# Surrogate-model predictions for known or invented materials

Formula, Symmetry, Functional, Hole effective mass mp* [m_0]
AgCoRb2H6, "P-3m1, No. 164", ML-DFT-r2SCAN, 21
RaInAlSe4, P4/nbm, ML-r2SCAN+rVV10, 1.1